Estimates from a network trained on simulations for possibly hypothetical materials (not calculations).

Formula  Symmetry  Case  Method  Remark  Result
Cs2Ca2(SO4)3  P213  -  ML-HSE06 hybrid DFT  -  static dielectric constant 6.9
ordered InSb0.75As0.25  I-42m  (1 0 1) surface plane, from the bulk band edges  ML-HSE06 hybrid DFT  -  ionization energy 4.85 eV
RbSrBr3  R-3  -  ML-r²SCAN+rVV10  -  formation energy -2.23 eV/atom
MgCu2As2  I4/mmm  -  ML-r2SCAN meta-GGA  -  plasma frequency 4.91 eV
Tl3ThF7  Cmcm  -  ML-r2SCAN meta-GGA  -  hole mass 2.02 m_e
P-4m2 Si3Ge (210) [diamond structure (310)]/Pnma SrIn2O4 (001) interface  -  -  ML-r²SCAN+rVV10 with HSE06 band edges  -  valence offset (film less substrate) 3.21 eV
Ba3WO6  R-3  -  ML-r²SCANh  -  static dielectric constant 16.8
KNa2PrI6  R3  -  ML-r²SCAN+rVV10  -  formation energy -1.56 eV/atom
crystalline Ru3Ti electrode on a-HfSiO4  -  -  ML-r2SCAN meta-GGA  a learned potential made the glass  unrelaxed work of separation 2.00 J/m²
PdGeO3  R-3  vacancy-mediated oxygen self-diffusion, ion charge: -2, path: the easiest  ML-r²SCAN+U on a learned potential's paths  -  migration barrier 1.15 eV
In  P63/mmc  Cu in dilute solid solution  ML-r2SCAN meta-GGA  -  heat of solution from its element 0.75 eV
In0.625Al0.1875Ga0.1875As/Zn0.1875Cd0.8125Se heterostructure grown on In0.75Al0.25As(001)  -  -  ML-HSE06 + SOC  this method failed a lab check  hole barrier from the first layer into the second 0.73 eV